an amorphous SiO2/HfO2 stack with an oxide layer whose cations are 75% polonium and 25% thallium was studied in ML-r²SCAN (remark: a learned potential made the glass; this method failed a lab check; the HfO2 is largely crystalline), where its threshold shift equals -0.918 V.